Machine-learning estimates, not calculations

| crystal | case | method | remark | thermodynamic +1/0 level above the valence band [eV] |
|---|---|---|---|---|
| monoclinic HfO2 | Be_Hf-Ca_Hf pair | surrogate HSE06 | shallow levels aren't counted | 0.6 |